Calculated results with some random noise added

{"formula": "monoclinic hafnium oxide", "sg": "P21/c", "case": "Sn_Hf-O_i complex", "xc": "approximate DFT-HSE06", "complex binding energy ((Sn_Hf-O_i)^{+} formed from Sn_Hf^{0} + O_i^{+}, positive if bound) [eV]": 0.13}